Estimates from a network trained on simulations

| Compound | Symmetry | System | Functional | Remark | Transition level above valence band (+1/0) [eV] |
|---|---|---|---|---|---|
| LiLu$_{2}$CuSe$_{4}$ | R3m, rhombohedral | Mg at the Lu position | ML-HSE | further charges may be stable | 0.01 |
| ZrAs$_{2}$O$_{7}$ | P$\bar{1}$, triclinic | H in an interstitial position | ML-HSE | further charges may be stable | 4.02 |
| GaSb | P6$_{3}$mc, hexagonal | Sn at the Ga position | ML-HSE | further charges may be stable | 0.73 |
| Mo$_{2}$Te$_{3}$S | P6$_{3}$/mmc, hexagonal | Si at the S position | ML-DD-RSH-CAM | further charges may be stable | 0.19 |
| LiAsF6 | R-3 | interstitial Pd | ML-HSE | further charges may be stable | 5.51 |
| GaSiAs | Pmn21 | As on Ga's site | ML-r²SCAN+rVV10 with HSE06 band edges | further charges may be stable | 0.68 |
| Y$_{3}$ScO$_{6}$ | Cmc2$_{1}$, orthorhombic | Zr at the Sc position | ML-HSE | further charges may be stable | 4.57 |
| ScGa7N8 | Cm | O on N's site | ML-r²SCAN with HSE06 band edges | further charges may be stable | 3.37 |
| NaPO$_{3}$NH$_{3}$ | P6$_{3}$, hexagonal | N-on-O antisite defect | ML-HSE | further charges may be stable | 1.52 |
| Gd$_{2}$O$_{3}$ | Ia$\bar{3}$, cubic | O interstitial | ML-DD-RSH-CAM | further charges may be stable | 1.49 |
| Th2HfTe6 | R-3 | Te vacancy | ML-DD-RSH-CAM | further charges may be stable | 1.23 |
| CaBi$_{2}$HfO$_{6}$ | R3, rhombohedral | Cu at the Hf position | ML-r²SCAN with HSE06 band edges | further charges may be stable | 0.88 |